{"compound": "Bi2Sn2Zr5", "space_group": "Cmce", "method": "ML-r2SCAN meta-GGA", "formation enthalpy [eV/atom]": -0.6}